Estimates for ideal, clean interfaces

| formula | functional | remark | result |
|---|---|---|---|
| NaCl-type ThGe(100) on tetragonal strontium disulfide (112) | ML-r²SCAN+rVV10 | this method failed a lab check: work of separation | ideal work of separation (W_sep) 1.15 J/m² |
| tetragonal magnesium fluoride (100) on hexagonal silver cobalt oxide (0001) | ML-r²SCAN+rVV10 | - | ideal work of separation (W_sep) 0.28 J/m² |
| P63mc MgTe(11-20) on Pnma YAlO3(100) | ML-r²SCAN+rVV10 | - | ideal work of separation (W_sep) 0.74 J/m² |
| monoclinic indium niobate (010) on monoclinic strontium pyroborate (100) | ML-r²SCAN+rVV10 | - | ideal work of separation (W_sep) 0.82 J/m² |
| P63/mmc C(0001) on P-3m1 PdTe2(0001) | ML-r²SCAN+rVV10 | - | ideal work of separation (W_sep) 0.32 J/m² |
| Au(001) on CoSi(001) (FeSi structure) | ML-r²SCAN+rVV10 | this method has passed no lab check, and failed one on pairs that react | separation work 2.53 J/m² |
| bcc vanadium(111) on cubic ruthenium aluminide (100) | ML-r²SCAN+rVV10 | - | ideal work of separation (W_sep) 7.29 J/m² |
| CuPd(110) on Ti-terminated Ti2AlN(0001) | ML-r²SCAN+rVV10 | this method has passed no lab check, and failed one on pairs that react | separation work 4.99 J/m² |
| Pm-3m TbMg(100) on I4/mmm Dy2O2Te(102) | ML-r²SCAN+rVV10 | this method failed a lab check: work of separation | ideal work of separation (W_sep) 1.69 J/m² |
| P63mc MoN(11-20) on Pm-3m NdHg(110) | ML-r²SCAN+rVV10 | - | ideal work of separation (W_sep) 2.99 J/m² |
| monoclinic Ba3As14(010) on rhombohedral boron(11-20) | ML-r²SCAN+rVV10 | - | ideal work of separation (W_sep) 1.46 J/m² |
| D8m pentavanadium trisilicide (101) on cubic NiMnSb(110) | ML-r²SCAN+rVV10 | - | ideal work of separation (W_sep) 3.14 J/m² |
| P4/nmm PbClF(001) on P-4m2 InGaAs2(001) [zincblende (100)] | ML-r²SCAN+rVV10 | - | ideal work of separation (W_sep) 0.54 J/m² |
| hexagonal copper(II) sulfide (0001) on orthorhombic aluminum titanate (011) | ML-r²SCAN+rVV10 | this method failed a lab check: work of separation | ideal work of separation (W_sep) 0.56 J/m² |
| orthorhombic scandium monosilicide (001) on 413 MAX phase AlTi4N3(0001) | ML-r²SCAN+rVV10 | - | ideal work of separation (W_sep) 3.39 J/m² |
| I4/mmm K2HgO2(001) on Fm-3m AgBr(100) | ML-r²SCAN+rVV10 | - | ideal work of separation (W_sep) 0.31 J/m² |
| fcc palladium(110) on tetragonal PdHg(101) | ML-r²SCAN+rVV10 | - | ideal work of separation (W_sep) 2.68 J/m² |
| γ′-Cu3Al(001) on monoclinic Ni3Sn4(100) | ML-r²SCAN+rVV10 | - | ideal work of separation (W_sep) 2.89 J/m² |
| niobium(110) on platinum silicide (210) | ML-r²SCAN+rVV10 | this method has passed no lab check, and failed one on pairs that react | separation work 3.56 J/m² |
| titanium disilicide (111) [Fddd] on orthorhombic BaAg2(011) | ML-r²SCAN+rVV10 | - | ideal work of separation (W_sep) 1.5 J/m² |
| B2 ErMg(100) on tetragonal tungsten disilicide (001) | ML-r²SCAN+rVV10 | - | ideal work of separation (W_sep) 3.86 J/m² |
| monoclinic indium tantalate (010) on cubic boron arsenide (110) | ML-r²SCAN+rVV10 | - | ideal work of separation (W_sep) 1.55 J/m² |
| rock-salt PaAs(100) on orthorhombic barium zinc fluoride (010) | ML-r²SCAN+rVV10 | this method failed a lab check: work of separation | ideal work of separation (W_sep) 0.74 J/m² |
| Pm-3n Nb3Pt(110) on P63/mcm Mn5Ge3(10-10) | ML-r²SCAN+rVV10 | - | ideal work of separation (W_sep) 3.91 J/m² |
| C15 LuIr2(100) on cubic zinc sulfide (110) | ML-r²SCAN+rVV10 | this method failed a lab check: work of separation | ideal work of separation (W_sep) 1.75 J/m² |
| hexagonal tungsten mononitride (0001) on rhombohedral TlErS2(0001) | ML-r²SCAN+rVV10 | this method failed a lab check: work of separation | ideal work of separation (W_sep) 1.18 J/m² |
| orthorhombic indium(I) iodide (001) on orthorhombic potassium aurate (011) | ML-r²SCAN+rVV10 | - | ideal work of separation (W_sep) 0.42 J/m² |
| tetragonal Nb4O5(100) on cubic titanium nickel tin (110) | ML-r²SCAN+rVV10 | this method failed a lab check: work of separation | ideal work of separation (W_sep) 3.02 J/m² |
| fcc platinum(100) on tetragonal Si3Ge(210) [diamond structure (310)] | ML-r²SCAN+rVV10 | this method failed a lab check: work of separation | ideal work of separation (W_sep) 4.66 J/m² |
| P63/mmc Be(10-11) on C2/m NbTe2(10-1) | ML-r²SCAN+rVV10 | - | ideal work of separation (W_sep) 0.8 J/m² |
| rhombohedral ferric oxide (0001) on orthorhombic germanium monosulfide (100) | ML-r²SCAN+rVV10 | - | ideal work of separation (W_sep) 0.84 J/m² |
| Co(0001) on TiSi2(010) (C49 structure) | ML-r²SCAN+rVV10 | this method has passed no lab check, and failed one on pairs that react | separation work 4.05 J/m² |